1. Na2S (disodium sulfide) (Fm-3m, No. 225), Cr(Na): ML-HSE (remark: further charges may be stable) E(1+/0) - E_VBM 2.5 eV
2. PdSe2 (001) [Pbca] on a Xe (111) [Fm-3m] substrate: ML-r²SCAN+rVV10 with HSE06 band edges valence band offset (PdSe2 relative to Xe) 3.1 eV